# A fitted model's guesses for real and hypothetical materials (not calculations)

With ML-r²SCAN with HSE06 band edges, we obtain for a film of Pd$_2$As on Si(100), with segregated H (remark: this method failed a lab check) an n-type Schottky barrier of 0.61 eV.